Surrogate-model predictions

Q: What does estimated r²SCAN+rVV10 give for the LaTe(100)/CaCd2As2(0001) interface (remark: this method failed a lab check: work of separation)?
A: The ideal work of separation (W_sep) is 0.75 J m⁻².